Calculated results with some random noise added

At the approximate HSE06 hybrid DFT level, a nearest-neighbor As_C–Sn_C pair in carbon (No. 227) (remark: As_C–Sn_C(0) may not be converged) shows a pairing energy (As_C^{0} + Sn_C^{0} ⇌ (As_C–Sn_C)^{0}, positive means attraction) of -2.43 eV.
At the approximate HSE06 hybrid DFT level, a nearest-neighbor La_Zr–Nb_Zr pair in baddeleyite (zirconia) shows a pairing energy (neutral pair from neutral constituents, positive means attraction) of 2.76 eV.
According to approximate HSE06 hybrid DFT, F on O's site next to Y on Al's site in alpha-Al2O3 (R-3c) (remark: some electrons of F_O–Y_Al(-2) may be the host's own) has a pairing energy (F_O^{1-} + Y_Al^{0} + e⁻ ⇌ (F_O–Y_Al)^{2-}, positive means attraction) of 1.57 eV.
At the approximate HSE06 hybrid DFT level, a nearest-neighbor N_Si–N_i pair in diamond cubic silicon (No. 227) shows a pairing energy (N_Si^{0} + N_i^{0} ⇌ (N_Si–N_i)^{0}, positive means attraction) of 2.43 eV.
According to approximate HSE06 hybrid DFT, a nearest-neighbor Nb_Hf–V_O pair in monoclinic hafnium oxide has a pairing energy (Nb_Hf^{1-} + V_O^{1-} ⇌ (Nb_Hf–V_O)^{2-}, positive means attraction) of 0.65 eV.
According to approximate HSE06 hybrid DFT, a nearest-neighbor Si_Al–Zn_Al pair in 2H-aluminum nitride has a pairing energy (EF at the VBM, positive means attraction) of -0.13 eV.
According to approximate HSE06 hybrid DFT, interstitial O next to interstitial O in bixbyite In2O3 (Ia-3) has a pairing energy (neutral pair from neutral constituents, positive means attraction) of 0.14 eV.
According to approximate HSE06 hybrid DFT, a nearest-neighbor As_Si–P_Si pair in quartz (silica) (No. 154) has a pairing energy (EF at the VBM, positive means attraction) of -1.27 eV.
At the approximate HSE06 hybrid DFT level, a nearest-neighbor S_N–F_i pair in wurtzite gallium nitride (remark: F_i can rearrange into a lower defect) shows a pairing energy (EF at midgap, positive means attraction) of 0.66 eV.